Within ML-HSE06, a tellurium-on-phosphorus antisite defect (Te(P)) in Ga5Te2P3Se (P63/m, No. 176) (remark: further charges may be stable) is found to have a transition level ε(0/-) measured from the VBM of 1.51 eV. Arsenic-site oxygen (O(As)) in LiBaAs (P-6m2, No. 187) was studied in ML-HSE06 (remark: further charges may be stable), where its transition level ε(0/-) measured from the VBM equals 1.41 eV. Oxygen-site nitrogen (N(O)) in BaLa2ZnO5 (I4/mcm, No. 140) was studied in ML-DD-RSH-CAM (remark: further charges may be stable), where its transition level ε(0/-) measured from the VBM equals 2.65 eV. A missing fluorine atom (v(F)) in NiZrF6 (Cmme, No. 67) was studied in ML-DD-RSH-CAM (remark: further charges may be stable), where its transition level ε(0/-) measured from the VBM equals 8.78 eV.